Predictions of a model fitted to DFT for known or invented materials.

At the ML-r2SCAN level, La₅Ga₈Co (R3̄m, no. 166) shows a formation enthalpy of -0.61 eV/atom. According to ML-r2SCAN+rVV10, C₁₅H₁₂N₄S (P1̄, no. 2) has a formation enthalpy of 0.06 eV/atom. At the ML-r2SCAN+rVV10 level, Bi₈Mo₇Se₁₄S₁₂ (P3, no. 143) shows a formation enthalpy of -0.65 eV/atom. At the ML-r2SCAN level, K₇BaY₂B₁₅O₃₀ (R32, no. 155) shows a formation enthalpy of -2.74 eV/atom. At the ML-r2SCAN level, LiAgHfCl₆ (P3̄1c, no. 163) shows a formation enthalpy of -1.83 eV/atom. According to ML-r2SCAN+U, NaTlNiF₆ (P3̄1c, no. 163) has a formation enthalpy of -2.32 eV/atom. At the ML-r2SCAN level, Mg₂CrLiN (P4/mmm, no. 123) shows a formation enthalpy of -0.36 eV/atom. According to ML-r2SCAN, LaNi4As3 (P4/mmm) has a formation enthalpy of -0.60 eV/atom.